# Approximate values from a learned model for known or invented materials

RuO$_{2}$(100)/Gd$_{2}$O$_{3}$(110) stack by ML-r2SCAN+rVV10 → shortest nearest-neighbor distance across the interface 1.91 Å
SrBi$_{2}$O$_{4}$(100)/Te(10$\bar{1}$0) stack by ML-r2SCAN+rVV10 → shortest nearest-neighbor distance across the interface 3.29 Å
hexagonal Co(10$\bar{1}$1)/monoclinic HfO$_{2}$(11$\bar{1}$) stack by ML-r2SCAN+rVV10 → shortest nearest-neighbor distance across the interface 1.93 Å
FeSe$_{2}$(010)/CuInS$_{2}$(101) stack by ML-r2SCAN+rVV10 → shortest nearest-neighbor distance across the interface 2.31 Å
F-43m BeSe(110) on I4/mmm Ba2ZrO4(001), fit 2 by ML-r2SCAN+rVV10 → shortest nearest-neighbor distance across the interface 2.01 Å
SrF$_{2}$(110)/CaCd$_{2}$As$_{2}$(0001) stack by ML-r2SCAN+rVV10 → shortest nearest-neighbor distance across the interface 2.34 Å
HfSi$_{2}$(021)/Ca$_{3}$BN$_{3}$(110) stack by ML-r2SCAN+rVV10 → shortest nearest-neighbor distance across the interface 1.75 Å
Cmcm ZrSi2(021) on Fm-3m Xe(111) by ML-r2SCAN+rVV10 → shortest nearest-neighbor distance across the interface 3.73 Å
NbPd$_{3}$(101)/NiAs(10$\bar{1}$0) stack by ML-r2SCAN+rVV10 → shortest nearest-neighbor distance across the interface 2.40 Å
Mo(111)/KLuS$_{2}$(0001) stack by ML-r2SCAN+rVV10 → shortest nearest-neighbor distance across the interface 3.44 Å
monoclinic ZrO$_{2}$(110)/Li$_{2}$AgSb(110) stack by ML-r2SCAN+rVV10 → shortest nearest-neighbor distance across the interface 1.84 Å
Bi$_{2}$O$_{3}$(11$\bar{1}$)/Cu(110) stack, coincidence cell 4 by ML-r2SCAN+rVV10 → shortest nearest-neighbor distance across the interface 1.89 Å
K$_{2}$PdCl$_{4}$(001)/TiNb$_{3}$O$_{6}$(11$\bar{2}$0) stack by ML-r2SCAN+rVV10 → shortest nearest-neighbor distance across the interface 2.45 Å
ScNbO$_{4}$(110)/AgScSe$_{2}$(10$\bar{1}$2) stack by ML-r2SCAN+rVV10 → shortest nearest-neighbor distance across the interface 2.03 Å
YZn(100)/YB$_{4}$(100) stack by ML-r2SCAN+rVV10 → shortest nearest-neighbor distance across the interface 2.31 Å
HoMg(111)/PdSe(001) stack by ML-r2SCAN+rVV10 → shortest nearest-neighbor distance across the interface 2.54 Å
YSi(010)/La$_{2}$Hf$_{2}$O$_{7}$(110) stack by ML-r2SCAN+rVV10 → shortest nearest-neighbor distance across the interface 2.16 Å
Bi$_{2}$O$_{2}$Se(112)/Sb$_{2}$Te$_{3}$(0001) stack by ML-r2SCAN+rVV10 → shortest nearest-neighbor distance across the interface 3.32 Å
Rh(100)/tetragonal ZrO$_{2}$(001) stack, coincidence cell 2 by ML-r2SCAN+rVV10 → shortest nearest-neighbor distance across the interface 2.04 Å
GeAsSe(001)/CuAlSe$_{2}$(110) stack by ML-r2SCAN+rVV10 → shortest nearest-neighbor distance across the interface 2.80 Å
I41/amd TiO2(112) on P63/mmc Sm(0001) by ML-r2SCAN+rVV10 → shortest nearest-neighbor distance across the interface 2.23 Å
PtSi(011)/K$_{2}$SnCl$_{6}$(111) stack by ML-r2SCAN+rVV10 → shortest nearest-neighbor distance across the interface 2.21 Å
Ba$_{2}$ZnAs$_{2}$(110)/Ta$_{3}$N$_{5}$(001) stack by ML-r2SCAN+rVV10 → shortest nearest-neighbor distance across the interface 2.56 Å
IrO$_{2}$(110)/BaTiSi$_{3}$O$_{9}$(11$\bar{2}$0) stack by ML-r2SCAN+rVV10 → shortest nearest-neighbor distance across the interface 1.75 Å